Rough figures, taken from calculations and perturbed at random

When zirconium in place of one indium atom beside a Si_In substitution in bixbyite In2O3 is calculated with approximate HSE06, the fixed-charge binding energy (q = +2) is -0.31 eV. When a C atom occupying an O site next to Hf substituting for Zr in monoclinic ZrO2 is calculated with approximate HSE06, the depth of the +3/+1 level below the CBM is 2.6 eV. When F on O's site next to F on O's site in zircon, ZrSiO4 is calculated with approximate HSE06 (remark: the host may rearrange around F_O–F_O(-1)), the transition level above valence band (-1/-2) is 6.53 eV. When the B_Si-B_Si complex in 3C-SiC is calculated with approximate HSE06, the complex binding energy, B_Si(-1) + B_Si(-1) → B_Si–B_Si(-2) is -0.44 eV.